monoclinic Ti3Te2SF24 (C2/m) by ML-r2SCAN+rVV10 => estimated band gap Eg 3.55 eV